ML-DFT (r2SCAN) predicts that CuNiBa (space group P21/m, #11) (remark: without LO-TO splitting) has a highest Γ-point phonon frequency of 251 1/cm.
ML-DFT (r2SCAN) predicts that CuInSnSe4 (space group Imma) (remark: without LO-TO splitting) has a highest Γ-point phonon frequency of 233 1/cm.
ML-DFT (r2SCAN) gives BiPtGd (space group F-43m, #216) (remark: without LO-TO splitting) a highest Γ-point phonon frequency of 132 1/cm.
ML-DFT (r2SCAN) gives Na3LiPt2O6 (space group C2/m) (remark: without LO-TO splitting) a highest Γ-point phonon frequency of 586 1/cm.
ML-DFT (r2SCAN) predicts that Li3GaB2O6 (space group P-1, #2) (remark: without LO-TO splitting) has a highest Γ-point phonon frequency of 1385 1/cm.
ML-r²SCAN+U gives Mn2CrReO6 (space group C2/c) (remark: without LO-TO splitting) a highest Γ-point phonon frequency of 752 1/cm.
ML-r²SCAN+rVV10 gives TaYF8 (space group P1, #1) (remark: without LO-TO splitting) a highest Γ-point phonon frequency of 716 1/cm.
ML-DFT (r2SCAN) predicts that Pd2BaP4 (space group Fddd, #70) (remark: without LO-TO splitting) has a highest Γ-point phonon frequency of 445 1/cm.
ML-DFT (r2SCAN) predicts that lutetium orthoaluminate (space group I4/mcm, #140) (remark: without LO-TO splitting) has a highest Γ-point phonon frequency of 779 1/cm.
ML-r²SCAN+rVV10 gives C12H10Br2O3 (space group P-1, #2) (remark: without LO-TO splitting) a highest Γ-point phonon frequency of 3154 1/cm.
ML-r²SCAN+U predicts that SnCrCeO6 (space group P42nm, #102) (remark: without LO-TO splitting) has a highest Γ-point phonon frequency of 737 1/cm.
ML-DFT (r2SCAN) predicts that RbBrOF4 (space group Pnma, #62) (remark: without LO-TO splitting) has a highest Γ-point phonon frequency of 894 1/cm.